Learned estimates of DFT results (not calculations):

| formula | symmetry | theory | formation energy [eV/atom] |
|---|---|---|---|
| MgRbSb | #194 | ML-r²SCAN+rVV10 | -0.65 |